| compound | symmetry | functional | Debye-averaged speed of sound [km s⁻¹] |
|---|---|---|---|
| triclinic CoLa2CaO6 | P-1 | ML-r2SCAN+U | 3.30 |